Machine-learning estimates for possibly hypothetical materials (not calculations)

YOF (yttrium oxyfluoride) (Fddd), substitutional vanadium impurity at the Y site by ML-r2SCAN+rVV10 with HSE06 band edges (remark: further charges may be stable) => transition level above valence band (0/-1) 4.46 eV
Ag3AsS4 (silver thioarsenate) (Pmn21), Na_{S} by ML-DFT-HSE06 (remark: further charges may be stable) => transition level above valence band (0/-1) 1.00 eV
C2H8AsNO3 (P21), V_{C} by ML-DD-RSH-CAM (remark: further charges may be stable) => transition level above valence band (0/-1) 5.08 eV
Li2Ag4Te3 (P-3m1), Sr on Ag's site by ML-DD-RSH-CAM (remark: further charges may be stable) => transition level above valence band (0/-1) 1.23 eV